Surrogate-model predictions

Pnma Ca3AsN(110) on Fd-3m Si(111) was studied in surrogate r2SCAN+rVV10, where its work of separation equals 1.69 J/m².

Within surrogate r2SCAN+rVV10, rhombohedral Sb(0001) with a MgCu2-type HfMo₂(100) overlayer is found to have a work of separation of 2.81 J/m².